Surrogate-model predictions for known or invented materials

* TbCaSb (I4/mmm): ML-r2SCAN+rVV10 shear modulus of elasticity 36 GPa
* monoclinic Y$_{3}$Ge$_{4}$Rh$_{8}$O$_{2}$ (C2/m, No. 12): ML-DFT-r2SCAN plasma energy ħω_p (r2SCAN) 2.6 eV
* monoclinic ZnInSiAs$_{3}$ (Cm, No. 8), (010) surface plane: ML-DFT-r2SCAN ionization energy 5.2 eV
* CaAl2O4 (Pnma): ML-DFT-r2SCAN (remark: without LO-TO splitting) top zone-centre optical mode 780 cm^-1
* tetragonal Ta$_{5}$MnFe$_{4}$ (P4/mmm, No. 123), (113) surface plane: ML-RPBE ΔE_O (RPBE) -2.3 eV
* amorphous La$_{0.47}$Si$_{0.39}$Zr$_{0.14}$O$_{0.901}$N$_{0.576}$: ML-r2SCAN+rVV10 (remark: a learned potential made the glass) material density 5.1 g/cm^3
* monoclinic arsenic(V) oxide (C2/c, No. 15), migration of the O vacancy, ion charge: -2, path: the easiest: ML-HSE06 on a learned potential's paths migration energy 1.3 eV
* orthorhombic AgMg$_{4}$ScS$_{6}$ (Fddd, No. 70): ML-DFT-r2SCAN high-frequency dielectric constant ε$_{∞}$ (r2SCAN) 6.2
* La8Ga2N (P42/m): ML-DFT-r2SCAN intraband plasma frequency 2.1 eV
* orthorhombic Cu$_{7}$Ag (Cmmm, No. 65): ML-DFT-r2SCAN formation enthalpy 0.1 eV/atom
* orthorhombic FPdCd$_{4}$ (Cmcm, No. 63), neutral Va$_{Cd}$ center, cadmium-rich environment: ML-DFT-r2SCAN formation enthalpy 0.8 eV
* Pt (001)/berlinite-structured AlPO$_{4}$ (10$\bar{1}$2) stack: ML-r2SCAN+rVV10 with HSE06 band edges electron injection barrier 3.7 eV
* Ta (110)/scheelite-structured CaMoO$_{4}$ (112) stack: ML-r2SCAN+rVV10 with HSE06 band edges electron injection barrier 0.6 eV
* triclinic NaCdBO$_{3}$ (P$\bar{1}$, No. 2): ML-DFT-r2SCAN average lattice thermal conductivity κ$_{L}$ at room temperature without isotope scattering (Boltzmann transport equation, r2SCAN) 3.1 W/(m K)
* Lu6Se2SO6 (I4/mmm): ML-r2SCANh formation enthalpy -3.4 eV/atom
* Pd3Cu (Fmm2): ML-DFT-r2SCAN direction-averaged coefficient of linear thermal expansion (CLTE) at room temperature 13 ppm/°C
* BeO (10$\bar{1}$0) on hexagonal MoTe$_{2}$ (0001): ML-r2SCAN+rVV10 (remark: this method failed a lab check) work of separation W$_{sep}$ 0.4 J m⁻²
* tetragonal V$_{4}$Mo$_{3}$Pt (P4/mmm, No. 123): ML-DFT-r2SCAN formation enthalpy -0.2 eV/atom
* GaAs$_{1-x}$P$_{x}$ (x = 0.4375)–AlAs$_{1-x}$P$_{x}$ (x = 0.75) heterointerface on GaP(001): ML-HSE06+SOC (remark: this method failed a lab check) conduction band offset (AlAs$_{0.25}$P$_{0.75}$ relative to GaAs$_{0.5625}$P$_{0.4375}$) -0.6 eV
* tetragonal BeSiSn$_{2}$Te$_{12}$As$_{8}$ (I$\bar{4}$2d, No. 122): ML-r2SCAN+rVV10 direction-averaged coefficient of linear thermal expansion (CLTE) at room temperature 13 ppm/°C
* trigonal copper germanate (P$\bar{3}$1m, No. 162): ML-DFT-r2SCAN average lattice thermal conductivity κ$_{L}$ at room temperature without isotope scattering (Boltzmann transport equation, r2SCAN) 11 W/(m K)
* monoclinic Rb$_{2}$HfO$_{2}$(O$_{2}$) (C2/c, No. 15), C$_{O}$ center: ML-DD-RSH-CAM (remark: further charges may be stable) charge-state transition level (+/0) referenced to the VBM 4.1 eV
* Na2YSnBi3O11 (P213): ML-DFT-r2SCAN high-frequency dielectric constant ε$_{∞}$ (r2SCAN) 4.9
* amorphous (SiO$_{2}$)$_{0.802}$(Al$_{2}$O$_{3}$)$_{0.13}$(CaO)$_{0.068}$: ML-r2SCAN+rVV10 (remark: a learned potential made the glass) material density 2.4 g/cm^3